README: all listed values are machine-learned estimates of what the stated method would give and should not be cited as calculations or measurements. Some random noise has been added.

If you need the binding energy (positive if they attract) (between neutral defects) for a sodium-on-germanium substitution complexed with a niobium interstitial (Na$_{\mathrm{Ge}}$–Nb$_{\mathrm{i}}$) in zinc-blende SiGe (long-range-ordered alloy), estimated HSE06 gives 2.5 eV.
We consider diamond cubic Si containing the Zn interstitial attached to a vacancy whose nearest neighbours include four Sn (remark: all defects neutral), for which the estimated HSE06 interstitial-to-cluster binding energy is about 1.9 eV.
In estimated HSE06, the binding energy (positive if they attract) (between neutral defects) associated with the Co-Pt pair (Co(i)–Pt(Si)) in zincblende SiGe (an ordered alloy) is 1.6 eV.
The estimated HSE06 result for the E_b (neutral defects, energy released on pairing) of germanium-site carbon adjacent to silicon-site platinum (CGe–PtSi) in zinc-blende GeSi (ordered arrangement of the alloy atoms) is about 0.5 eV.
The estimated HSE06 result for the pair binding energy (energy cost of separating the pair) for neutral pair from neutral constituents of a tantalum–titanium defect pair (Taᵢ–Tiᵢ) in silicon is 1.0 eV.
According to estimated HSE06, the total association energy (energy released when the vacancy and all dopants come together, all species neutral) for the dopant-decorated vacancy PIn2V in α-Ge equals 3.4 eV.
For Hf(Ge)-Br(Ge) in α-germanium, the binding energy (positive if they attract) (between neutral defects) expected from estimated HSE06 is 2.36 eV.
Question: For an Ag-on-Si substitution next to Zn in an interstitial position in zinc-blende SiGe (ordered alloy), what is the E_bind (neutral defects, positive if bound) in estimated HSE06? Answer: 1.8 eV.
The estimated HSE06 sequential binding energy (energy with which the preformed neutral cluster holds one further neutral interstitial) for the complex formed when an extra C atom between lattice sites joins the vacancy-centred Ge3V cluster in Si is 5.7 eV.
For Cr on Ge's site next to interstitial Pd in zinc-blende SiGe (F-43m, an ordered alloy), we find the estimated HSE06 E_bind (energy cost of separating the pair) for neutral pair from neutral constituents to be 1.7 eV.
Question: For the V_{Ge}–Sc_{Si} center in zinc-blende Si0.5Ge0.5 (alloy with ordered site occupancy), what is the pairing energy for neutral pair from neutral constituents (isolated defects minus complex) in estimated HSE06? Answer: 2.8 eV.
Using estimated HSE06, we find that the binding energy E$_{b}$ (neutral pair from neutral constituents, positive means attraction) for a Fe–Sr defect pair (Fe$_{Ge}$–Sr$_{Ge}$) in α-germanium is 1.8 eV.
What does estimated HSE06 give for the E_b (positive = bound) for neutral defects of the Crᵢ–Mn_Ge complex in Ge (germanium)? 2.8 eV.
We report the estimated HSE06 binding energy (positive if they attract) (between neutral defects) for a scandium–vacancy defect pair ($\mathrm{Sc_{Ge}}$–$\mathrm{V_{Si}}$) in zinc-blende Si$_{0.5}$Ge$_{0.5}$ (F-43m, cubic, ordered mixed crystal) as 2.9 eV.
For Na_i–Sc_i in zinc-blende SiGe (alloy with ordered site occupancy), the binding energy for neutral pair from neutral constituents (positive if bound) expected from estimated HSE06 is 0.6 eV.
